Machine-learning estimates, not calculations

1. hexagonal YSi2(10-10) on top of hexagonal Cd(10-11): ML-r²SCAN+rVV10 work of separation 1.39 J m-2
2. orthorhombic PdGe(111) on top of rhombohedral NiS(02-21): ML-r²SCAN+rVV10 work of separation 1.66 J m-2
3. tetragonal Ti5Se4(100) on top of trigonal PtTe2(0001): ML-r²SCAN+rVV10 work of separation 0.44 J m-2
4. cubic BaNbO3(111) on top of trigonal CaCd2As2(0001): ML-r²SCAN+rVV10 (remark: this method failed a lab check: work of separation) work of separation 1.42 J m-2
5. hexagonal Nb3Se4(10-10) on top of cubic PrMg2(110): ML-r²SCAN+rVV10 work of separation 1.82 J m-2
6. I41/amd TbVO4(100) on P-3m1 Hf2N2S(0001): ML-r²SCAN+rVV10 work of separation 1.2 J m-2
7. orthorhombic Bi2TeO5(100) on top of tetragonal SnF4(001): ML-r²SCAN+rVV10 work of separation 0.26 J m-2
8. tetragonal RuO2(100) on top of monoclinic MoO2(10-1): ML-r²SCAN+rVV10 work of separation 1.95 J m-2
9. orthorhombic RuB2(001) on top of orthorhombic Cu3Al(100): ML-r²SCAN+rVV10 work of separation 3.59 J m-2
10. trigonal SrMg2Sb2(0001) on top of cubic SrCl2(111): ML-r²SCAN+rVV10 work of separation 0.67 J m-2
11. rhombohedral BaNiF6(11-20) on top of hexagonal CaAgP(0001): ML-r²SCAN+rVV10 work of separation 2.14 J m-2
12. trigonal CaMg2As2(10-11) on top of tetragonal GeO2(101): ML-r²SCAN+rVV10 work of separation 1.02 J m-2
13. rhombohedral Y2C(0001) on top of triclinic CaGe2O5(100): ML-r²SCAN+rVV10 (remark: this method failed a lab check: work of separation) work of separation 3.23 J m-2
14. rhombohedral RbNdS2(10-14) on top of rhombohedral CaPdF6(01-12): ML-r²SCAN+rVV10 work of separation 1.08 J m-2
15. rhombohedral Ni3S2(10-11) on top of orthorhombic BaB2Se6(001): ML-r²SCAN+rVV10 (remark: this method failed a lab check: work of separation) work of separation 0.42 J m-2
16. hexagonal Ti2InN(0001) on top of trigonal SnS2(0001): ML-r²SCAN+rVV10 (remark: this method failed a lab check: work of separation) work of separation 4.2 J m-2
17. cubic LiCl(100) on top of monoclinic Ba2ZnO3(001): ML-r²SCAN+rVV10 work of separation 0.64 J m-2
18. Fm-3m CoSi2(111) on P6/mmm TaB2(0001): ML-r²SCAN+rVV10 work of separation 4.22 J m-2
19. trigonal SrZn2P2(0001) on top of rhombohedral Sr3P2O8(0001): ML-r²SCAN+rVV10 work of separation 0.53 J m-2
20. I4/mmm Pt2Si(100) on Cmc21 Ca3Ti2O7(100): ML-r²SCAN+rVV10 (remark: this method failed a lab check: work of separation) work of separation 1.39 J m-2
21. cubic LaMg(100) on top of cubic VRh3(100): ML-r²SCAN+rVV10 work of separation 3.74 J m-2
22. cubic ZrN(100) on top of rhombohedral RbDyS2(10-11): ML-r²SCAN+rVV10 (remark: this method failed a lab check: work of separation) work of separation 0.76 J m-2
23. cubic LiGa(110) on top of tetragonal Sn(110): ML-r²SCAN+rVV10 work of separation 1.17 J m-2
24. tetragonal MoO2(101) on top of orthorhombic Zr3AlN(001): ML-r²SCAN+rVV10 work of separation 3.25 J m-2